Approximate values from a learned model for known or invented materials (not calculations)

Task: estimate the ML-r²SCAN+rVV10 with HSE06 band edges result for Te on Be's site in BeTe (space group P3221) (in the growth that favours it most) (remark: further charges may be stable).
Answer: formation energy with the Fermi level at midgap 2.4 eV

Q: What does ML-r²SCAN+rVV10 give for tetragonal HfSnBi (space group P4/nmm, tetragonal)?
A: The bulk modulus K is 93 GPa.

Q: What does ML-r2SCAN meta-GGA give for orthorhombic CdSc₂S₄ (space group Imma, orthorhombic)?
A: The elastic shear modulus is 30 GPa.

Task: estimate the ML-r2SCAN meta-GGA result for the YC₂/diamond (111) metal-semiconductor junction.
Answer: interface energy E_int 2.9 J/m2